Learned estimates of DFT results (not first-principles results).

## La2Mn2NSi2 (C2/m)
ML-DFT-r2SCAN results
E_coh per atom: 4.93 eV/atom

## AuCaSb (P4/mmm)
ML-DFT-r2SCAN results
E_coh per atom: 3.51 eV/atom

## Br4Ca3Sn2Sr3 (Cc)
ML-r2SCAN+rVV10 results
E_coh per atom: 3.71 eV/atom

## EuGa2Ir (Cmcm)
ML-DFT-r2SCAN results
E_coh per atom: 4.44 eV/atom

## Na2BiSbS4 (P21/m)
ML-DFT-r2SCAN results
E_coh per atom: 3.14 eV/atom

## AcO4SrY (R3m)
ML-r2SCAN+rVV10 results
E_coh per atom: 6.62 eV/atom

## C13H8F2I4S (C2/c)
ML-r2SCAN+rVV10 results
E_coh per atom: 4.71 eV/atom

## BeNiPd6 (P4/mmm)
ML-DFT-r2SCAN results
E_coh per atom: 4.26 eV/atom

## Au4Ba3Mn2Mo2Zn10 (Pm)
ML-DFT-r2SCAN results
E_coh per atom: 2.74 eV/atom

## H5Na7O (Cmcm)
ML-DFT-r2SCAN results
E_coh per atom: 2.21 eV/atom

## Mg4Au2In5 (P2/m)
ML-DFT-r2SCAN results
E_coh per atom: 2.59 eV/atom

## Ca2FeN3Sr (P61)
ML-DFT-r2SCAN results
E_coh per atom: 4.40 eV/atom

## O4H12BrN (P4/nmm)
ML-r2SCAN+rVV10 results
E_coh per atom: 3.45 eV/atom

## Al3C3Mn2V4 (C2/c)
ML-DFT-r2SCAN results
E_coh per atom: 5.36 eV/atom

## CdLa12Mn5Se25Zn (P-42m)
ML-r2SCAN+rVV10 results
E_coh per atom: 4.99 eV/atom

## Al2Cu2HfNi2Ti (P-4m2)
ML-DFT-r2SCAN results
E_coh per atom: 4.90 eV/atom